Values estimated by a neural network for materials that may not exist (not first-principles results):

According to ML-r²SCAN and r²SCAN+rVV10, SnSi3S4 (space group Pm) has an ε(0) of 16.0.
At the ML-DFT (r2SCAN) level, ReO3 on diamond(111) shows an interfacial energy of 1.91 J m⁻².
According to ML-r²SCAN+rVV10, amorphous Hf52Al25Zr23 oxide (remark: a learned potential made the glass) has an energy of formation from the elements of -3.60 eV atom⁻¹.
According to ML-r²SCAN+rVV10 with HSE06 band edges, a S_Mg center in magnesium monosulfide (space group P63mc) (remark: further charges may be stable) has a (0/1−) CTL above the VBM of 2.55 eV.
At the ML-r²SCAN+rVV10 level, BiTiAsO5 (space group P-1) shows an estimated electronic band gap of 2.53 eV.
At the ML-DFT (r2SCAN) level, ZnIn3Ge4P12 (space group P2) shows a ΔH_f of -0.13 eV atom⁻¹.
According to ML-DFT (r2SCAN), K2LiRu3F12 (space group Pm) has an ε(0) of 7.3.
At the ML-r²SCAN+rVV10 level, amorphous Si57Mg29Ge14 oxynitride with 54% N (remark: a learned potential made the glass) shows a density ρ of 3.17 g cm⁻³.
At the ML-r²SCAN+rVV10 level, Mg2TeSe (space group P-6m2) shows an effective mass of holes of 0.69 m₀.
At the ML-DFT (r2SCAN) level, RhRuIn2 (space group Pmc21) shows a ΔH_f of -0.18 eV atom⁻¹.
At the ML-r²SCAN+rVV10 level, the interface between Os (0001) and Ti2N (101) (remark: this method failed a lab check) shows a separation work of 3.99 J m⁻².
According to ML-DFT (r2SCAN), Sc2Os5ZnGa2 (110) (space group P4/mbm) has a work function of 4.15 eV.
At the ML-hybrid DFT (HSE06) level, SrMn(CO3)2 (011) (space group P-1) (from the bulk band edges) shows an IP of 6.24 eV.
According to ML-r²SCAN+rVV10, Tl4Cu3Ag12SnI21 (space group P1) has an electron band mass of 0.64 m₀.
According to ML-r²SCAN+rVV10, IrO2 (110) on Bi2Se3 (0001) (remark: this method failed a lab check) has an ideal work of separation (W_sep) of 0.67 J m⁻².
At the ML-r²SCAN+rVV10 with HSE06 band edges level, Fm-3m BaO(100) on P21/c Ca3WO6(001), fit 3 shows a valence band discontinuity ΔE_v (positive if higher in BaO) of 1.25 eV.
According to ML-DFT (r2SCAN), Cu11In9 (11-1) (space group P2/m) has a work function of 4.33 eV.
According to ML-r²SCAN with hybrid band edges, Al0.6Zr0.4O1.7 deposited on InAs (remark: a learned potential made the glass; this method failed a lab check) has a conduction band discontinuity ΔE_c (positive if higher in Al0.6Zr0.4O1.7) of 3.41 eV.
At the ML-DFT (r2SCAN) level, In5GaS6 (space group P21/m) shows a ΔH_f of -0.65 eV atom⁻¹.
At the ML-r²SCAN with HSE06's shift level, non-crystalline W0.46Ge0.35Sb0.19 (remark: a learned potential made the glass; this method failed a lab check) shows an estimated optical gap E_opt from Tauc extrapolation of 1.89 eV.
According to ML-hybrid DFT (HSE06), YBO2Te (010) (space group Cmc21) (from the bulk band edges) has an IP of 5.68 eV.
At the ML-DFT (r2SCAN) level, Sm3CaO (space group Pm-3m) shows a Drude plasma frequency of 3.57 eV.
According to ML-r²SCAN+rVV10, ZrWO4 (space group I41/amd) has a ΔH_f of -2.89 eV atom⁻¹.
At the ML-DFT (r2SCAN) level, InHF4 (space group Pnma) (remark: without LO-TO splitting) shows a highest-frequency Γ mode without LO–TO splitting of 2531 1/cm.
At the ML-DFT (r2SCAN) level, Na3PrRe4B24 (010) (space group Cm) shows a work function of 4.19 eV.
At the ML-r²SCAN+rVV10 level, the (103) surface of SrCuCaZnTe4 (space group I-4) shows a surface energy γ of 0.43 J m⁻².
At the ML-r²SCAN+rVV10 level, Na2SrMgBi2 (space group Pmc21) (at 300 K) shows a lattice thermal conductivity κ_pure of isotopically pure material of 1.03 W m⁻¹ K⁻¹.
At the ML-DFT (r2SCAN) level, MgIrSnSi (space group P63mc) shows a compression modulus of 117 GPa.
At the ML-RPBE level, Cu4Sb3Se5 (0001) (space group R3) shows a CH3 adsorption energy using the revised PBE functional of Hammer, Hansen and Nørskov of 0.81 eV.
At the ML-r²SCAN+rVV10 with HSE06 band edges level, CoGe (100) on top of BaS3 (100) (remark: this method failed a lab check) shows a Schottky barrier Φ_n of 1.28 eV.
At the ML-hybrid DFT (HSE06) level, KSmPdO3 (space group C2/m) shows a ΔH_f of -2.05 eV atom⁻¹.
According to ML-DFT (r2SCAN), CdBeO2 (110) (space group I-42d) has an IP of 6.19 eV.